According to ML-r²SCAN+rVV10, monoclinic TiVN2 in C2/c, No. 15 has a current spin polarisation P of 1 %. According to ML-r2SCAN, Sc12Al3In9Ni8Ru4 in P-62m has a speed of sound (transverse waves) of 2.5 km s⁻¹. At the ML-r2SCAN level, tetragonal Y2Ni3Fe5 in P-4m2, No. 115 shows a lowest plasmon energy ħω_pl of 12 eV. According to ML-r2SCAN, Sr2MgFe2 in Cmmm has a d ln M/d ln V of 0.4. According to ML-HSE06+SOC, the Ga0.5625In0.4375As/In0.9375Ga0.0625As0.1875P0.8125 interface grown on InP(110) has a predicted band gap of In0.4375Ga0.5625As of 0.6 eV. According to ML-r²SCAN+SOC, trigonal Cd5P2I4 in P31m, No. 157 has a conduction band spin-splitting energy of 0 meV. At the ML-r2SCAN level, Ba3LaIr2O9 in P-3m1 shows an average elastic wave velocity vm of 3.1 km s⁻¹. At the ML-r2SCAN level, cubic SrCu3Ga2Ta2O12 in Pn-3, No. 201 shows a Debye temperature θD of 581 K. At the ML-r²SCAN+rVV10 and r²SCAN level, GeSe in Cmc21 shows a largest shear component of the piezoelectric strain tensor of 56 pC/N. At the ML-r2SCAN level, Y4V7Si6 in Im-3m shows an ε″(633 nm) of 22. According to ML-r2SCAN, pyrochlore Sm2Ti2O7 has a total infrared intensity of 19080 km/mol. According to ML-r2SCAN, rhombohedral Ba2AlRuO6 in R-3m, No. 166 has a θD (from mean phonon frequency) of 643 K.